Estimated by a model fitted to DFT

I4_1md NbAs(101) deposited on P6_3/mmc Ti2GaC(10-10)
functional: estimated r2SCAN+rVV10
work per unit area to separate the interface into two free surfaces: 1.8 J/m2

Fm-3m NbN(100) on Fm-3m ErAs(100)
functional: estimated r2SCAN+rVV10
work per unit area to separate the interface into two free surfaces: 1.5 J/m2

I4/mmm ZrAl3(001) deposited on I-42d MgGeP2(110)
functional: estimated r2SCAN+rVV10
remark: this method failed a lab check: work of separation
work per unit area to separate the interface into two free surfaces: 1.6 J/m2

Fm-3m LaSe(100) on I41/amd YSi2(001)
functional: estimated r2SCAN+rVV10
work per unit area to separate the interface into two free surfaces: 1.5 J/m2

Cmcm La3TaO7(110) on C2/c GdNbO4(22-1)
functional: estimated r2SCAN+rVV10
work per unit area to separate the interface into two free surfaces: 1.7 J/m2

Pm-3m TbMg(111) deposited on P-6m2 WC(10-10)
functional: estimated r2SCAN+rVV10
work per unit area to separate the interface into two free surfaces: 3.3 J/m2

Pm-3m MgAu(100) deposited on Fm-3m Pt(100)
functional: estimated r2SCAN+rVV10
work per unit area to separate the interface into two free surfaces: 4.5 J/m2

Fm-3m LaH2(110) deposited on R-3m KErS2(0001)
functional: estimated r2SCAN+rVV10
remark: this method failed a lab check: work of separation
work per unit area to separate the interface into two free surfaces: 0.6 J/m2

Cmcm Nb2B3(010) deposited on P4/mmm CuAu(001)
functional: estimated r2SCAN+rVV10
work per unit area to separate the interface into two free surfaces: 4 J/m2

Pm-3m SrTl(111) on P6422 TaSi2(0001)
functional: estimated r2SCAN+rVV10
work per unit area to separate the interface into two free surfaces: 1.9 J/m2

Fm-3m PaAs(100) deposited on Fm-3m TiN(100)
functional: estimated r2SCAN+rVV10
work per unit area to separate the interface into two free surfaces: 1.5 J/m2

Sr(111) deposited on ZrN(001) (rock salt type)
functional: estimated r2SCAN+rVV10
remark: this method has passed no lab check, and failed one on pairs that react
reversible work per unit area to separate the interface into two free surfaces: 1 J/m2